ZrO$_{2}$ covered by crystalline TiReN$_{2}$ / ML-DFT (r2SCAN) (remark: a learned potential made the glass; this method failed a lab check) / Φ$_{m}$,eff 3.8 eV
ZrPt on amorphous HfSiO4 / ML-DFT (r2SCAN) (remark: a learned potential made the glass; this method failed a lab check) / Φ$_{m}$,eff 4.0 eV
crystalline ScN on amorphous HfSiO4 with 4.5 O/nm² between them / ML-DFT (r2SCAN) (remark: a learned potential made the glass; this method failed a lab check) / Φ$_{m}$,eff 4.6 eV
SiO$_{2}$ covered by ReTa / ML-DFT (r2SCAN) (remark: a learned potential made the glass; this method failed a lab check) / Φ$_{m}$,eff 4.1 eV
HfO$_{2}$ covered by crystalline V$_{3}$TiC$_{4}$ / ML-DFT (r2SCAN) (remark: a learned potential made the glass; this method failed a lab check) / Φ$_{m}$,eff 4.5 eV
ZrO$_{2}$ covered by Fe$_{3}$Ru / ML-DFT (r2SCAN) (remark: a learned potential made the glass; this method failed a lab check) / Φ$_{m}$,eff 4.4 eV
ZrO$_{2}$ covered by WTa / ML-DFT (r2SCAN) (remark: a learned potential made the glass; this method failed a lab check) / Φ$_{m}$,eff 4.0 eV
ZrO$_{2}$ covered by Ta$_{3}$Pt / ML-DFT (r2SCAN) (remark: a learned potential made the glass; this method failed a lab check) / Φ$_{m}$,eff 4.0 eV
FeSi3 on amorphous HfO2 / ML-DFT (r2SCAN) (remark: a learned potential made the glass; this method failed a lab check) / Φ$_{m}$,eff 3.9 eV
ZrO$_{2}$ covered by largely disordered AlY / ML-DFT (r2SCAN) (remark: a learned potential made the glass; this method failed a lab check) / Φ$_{m}$,eff 3.5 eV
Al$_{2}$O$_{3}$ covered by ZnSi / ML-DFT (r2SCAN) (remark: a learned potential made the glass; this method failed a lab check) / Φ$_{m}$,eff 4.0 eV
HfO$_{2}$ covered by Zr$_{3}$Mg / ML-DFT (r2SCAN) (remark: a learned potential made the glass; this method failed a lab check) / Φ$_{m}$,eff 3.4 eV
HfO$_{2}$ covered by largely disordered NiTa, with 2 interfacial O atoms per nm² / ML-DFT (r2SCAN) (remark: a learned potential made the glass; this method failed a lab check) / Φ$_{m}$,eff 4.0 eV
ZrO$_{2}$ covered by CoPd / ML-DFT (r2SCAN) (remark: a learned potential made the glass; this method failed a lab check) / Φ$_{m}$,eff 4.7 eV
HfSiO$_{4}$ covered by AlGa / ML-DFT (r2SCAN) (remark: a learned potential made the glass; this method failed a lab check) / Φ$_{m}$,eff 4.1 eV
Nb3Pb on amorphous SiO2 / ML-DFT (r2SCAN) (remark: a learned potential made the glass; this method failed a lab check) / Φ$_{m}$,eff 4.2 eV